Predictions of a model fitted to DFT for possibly hypothetical materials (not simulated directly):

## AlTi₂AgSr (space group Imm2, orthorhombic)
ML-r²SCAN results
mean acoustic wave velocity: 2.77 km/s